# Approximate values from a learned model for materials that may not exist

When PrMo6S8 [R-3] is calculated with ML-r²SCAN, the bulk modulus is 94 GPa.